{"compound": "cubic PbSe (110) covered by cubic Co2MnGa (100)", "method": "ML-r2SCAN+rVV10", "remark": "this method failed a lab check", "work of separation [J/m²]": 1.90}
{"compound": "cubic SrSe (100) covered by cubic MnO (100)", "method": "ML-r2SCAN+rVV10", "remark": "this method failed a lab check", "work of separation [J/m²]": 0.59}
{"compound": "HfZr12Nb3Fe24Ge8", "space_group": "P3m1, no. 156", "method": "ML-r2SCAN meta-GGA", "estimated band gap [eV]": 0.00}
{"compound": "hexagonal VN (11-20) covered by cubic LaMg2 (100)", "method": "ML-r2SCAN+rVV10", "remark": "this method failed a lab check", "work of separation [J/m²]": 2.83}